Rough figures, taken from calculations and perturbed at random.

The predicted conduction band offset of HfNCl with respect to ZrNI for HfNCl/ZrNI bilayer, using approximate r2SCAN+rVV10 with HSE06 band edges, is about -0.06 eV.
Next is a Si0.71875Ge0.25Sn0.03125/Si0.9375Sn0.0625 heterostructure, strained to Si (110), where approximate HSE06 + SOC puts the valence band offset of Si0.71875Ge0.25Sn0.03125 with respect to Si0.9375Sn0.0625 at about 0.09 eV.
For the barrier height Φ_Bp of the Ta2Co/ZnSe(001) interface (remark: this method failed its lab check), approximate r2SCAN with HSE06 band edges yields 0.83 eV.
Entry for the W3Al/a-HfSiO4 interface (remark: a learned potential made the glass): approximate r²SCAN ideal work of separation with unrelaxed surfaces = about 1.0 J/m2.
What does approximate r²SCAN give for the minimum computed energy of the pair at 4.02 Å relative to the pair at its shortest separation (total charge -4) of C on O's site next to Ca on Hf's site in monoclinic HfO2 (P21/c)? -0.8 eV.
In approximate r2SCAN (VASP, relaxed), the electron barrier height shift associated with Sn for Ge in plane 5 (site 8, with 1 Ge and 3 Si as neighbours) at a contact of amorphous Ti0.50(Si,Ge)0.50 on Si0.5Ge0.5, wide sample 2 is about 0.01 eV.
